These calculated values have been blurred a little, so none is exact

Task: estimate the approximate HSE06 result for a complex of an O vacancy and the H interstitial (V_O–H_i) in monoclinic HfO2 (remark: at or just beyond a band edge in HSE06).
Answer: transition level above valence band (-2/-3) 5.41 eV

Task: estimate the approximate HSE06 result for a complex of a substitutional Al impurity at the Zr site and a substitutional N impurity at the O site (AlZr–NO) in baddeleyite (ZrO2) (remark: Al_Zr–N_O(+4) has rearranged away from the named sites).
Answer: transition level above valence band (+4/+3) 0.41 eV

Q: What does approximate HSE06 give for a complex of a substitutional Ga impurity at the Si site and the F interstitial (Ga_Si–F_i) in 4H-SiC (remark: at or just beyond a band edge in HSE06)?
A: The transition level above valence band (+1/0) is 0.04 eV.

Q: What does approximate HSE06 give for W on In's site next to interstitial H in bixbyite In2O3 (space group Ia-3)?
A: The transition level above valence band (+4/+3) is 2.14 eV.

Q: What does approximate HSE06 give for a complex of a substitutional C impurity at the O site and a substitutional Mg impurity at the Hf site (CO–MgHf) in Hf1 O4 Zr1 (space group Pc) (alloy with ordered site occupancy) (remark: the host may rearrange around C_O–Mg_Hf(+4); C_O–Mg_Hf(+4) may not be converged)?
A: The transition level above valence band (+4/+2) is 1.99 eV.

Q: What does approximate HSE06 give for a substitutional C impurity at the La site (CLa) in hexagonal La2O3 (remark: C_La(-3) can rearrange into a lower defect; C_La can rearrange into a lower defect; the host may rearrange around C_La(-3))?
A: The transition level above valence band (+1/-3) is 3.88 eV.

Task: estimate the approximate HSE06 result for a complex of antisite O on the N sublattice and antisite O on the N sublattice (ON–ON) in sinoite (Si2N2O) (remark: the host may rearrange around O_N–O_N(-1)).
Answer: transition level above valence band (-1/-2) 5.15 eV

Q: What does approximate HSE06 give for Al at a substitutional site (AlC) in cubic diamond (C)?
A: The transition level above valence band (0/-1) is 1.25 eV.

Task: estimate the approximate HSE06 result for a complex of an Y vacancy and the H interstitial (V_Y–H_i) in cubic Y2O3 (space group Ia-3) (remark: the host may rearrange around v_Y–H_i(+2); the host may rearrange around v_Y–H_i(+1)).
Answer: transition level above valence band (+2/+1) 1.1 eV

Q: What does approximate HSE06 give for a complex of a substitutional Na impurity at the Ca site and a substitutional O impurity at the F site (NaCa–OF) in Ca1 F2 (space group Fm-3m) (remark: the host may rearrange around Na_Ca–O_F(+1))?
A: The transition level above valence band (+2/+1) is 0.93 eV.

Task: estimate the approximate HSE06 result for F on O's site in rutile TiO2 (space group P42/mnm) (remark: sensitive to the host's soft mode).
Answer: transition level above valence band (+1/0) 3.19 eV

Q: What does approximate HSE06 give for a complex of a substitutional Mg impurity at the Si site and the F interstitial (Mg_Si–F_i) in α-quartz SiO2 (space group P3221) (remark: Mg_Si–F_i(-1) can rearrange into a lower defect; Mg_Si–F_i can rearrange into a lower defect)?
A: The transition level above valence band (-1/-2) is 3.75 eV.

Task: estimate the approximate HSE06 result for a complex of S at a substitutional site and Se at a substitutional site (SSi–SeSi) in c-Si.
Answer: transition level above valence band (+2/+1) 0.39 eV

Q: What does approximate HSE06 give for a complex of a substitutional F impurity at the O site and a substitutional N impurity at the O site (FO–NO) in rhombohedral perovskite LaAlO3 (remark: the host may rearrange around F_O–N_O(+3); the host may rearrange around F_O–N_O(+2))?
A: The transition level above valence band (+3/+2) is 1.41 eV.

Task: estimate the approximate HSE06 result for the H interstitial (H_i) in Cu2 O1 (space group Pn-3m) (remark: the host may rearrange around H_i(-1)).
Answer: transition level above valence band (0/-1) 1.51 eV

Task: estimate the approximate HSE06 result for a complex of a substitutional Ca impurity at the Ga site and a Ga vacancy (CaGa–VGa) in alpha-GaN (remark: Ca_Ga–v_Ga(+2) can rearrange into a lower defect; the host may rearrange around Ca_Ga–v_Ga(+2); Ca_Ga–v_Ga(+1) can rearrange into a lower defect; the host may rearrange around Ca_Ga–v_Ga(+1); Ca_Ga–v_Ga can rearrange into a lower defect).
Answer: transition level above valence band (+2/+1) 0.51 eV

Q: What does approximate HSE06 give for B on Al's site next to C on N's site in wurtzite AlN (space group P63mc) (remark: B_Al–C_N(+5) has rearranged away from the named sites; B_Al–C_N(+5) may not be converged; B_Al–C_N(+3) has rearranged away from the named sites)?
A: The transition level above valence band (+5/+3) is 0.23 eV.

Task: estimate the approximate HSE06 result for a complex of a substitutional O impurity at the N site and a Si vacancy (ON–VSi) in β-Si3N4 (space group P63/m) (remark: the host may rearrange around O_N–v_Si(+1); the host may rearrange around O_N–v_Si(0); O_N–v_Si can rearrange into a lower defect).
Answer: transition level above valence band (+1/0) 0.55 eV

Q: What does approximate HSE06 give for a complex of a Ge vacancy and the H interstitial (V_Ge–H_i) in zinc-blende SiGe (alloy with ordered site occupancy) (remark: v_Ge–H_i(-2) can rearrange into a lower defect; v_Ge–H_i(-3) can rearrange into a lower defect; at or just beyond a band edge in HSE06)?
A: The transition level above valence band (-2/-3) is 1.02 eV.

Q: What does approximate HSE06 give for a complex of Si at a substitutional site and the H interstitial (Si_Ge–H_i) in diamond-cubic Ge (space group Fd-3m)?
A: The transition level above valence band (+1/-1) is 0.85 eV.

Task: estimate the approximate HSE06 result for a complex of a substitutional S impurity at the O site and a substitutional Zr impurity at the Ga site (SO–ZrGa) in monoclinic Ga2O3.
Answer: transition level above valence band (+3/+1) 1.04 eV

Q: What does approximate HSE06 give for a complex of a substitutional C impurity at the S site and a S vacancy (CS–VS) in tungstenite (WS2) (space group P63/mmc)?
A: The transition level above valence band (0/-1) is 1.49 eV.

Q: What does approximate HSE06 give for N on O's site next to Ti on Hf's site in HfSiO4 (space group I41/amd)?
A: The transition level above valence band (-1/-2) is 5.43 eV.

Task: estimate the approximate HSE06 result for Be on Ga's site next to Cu on Ga's site in zinc-blende GaAs (space group F-43m).
Answer: transition level above valence band (-2/-3) 1.05 eV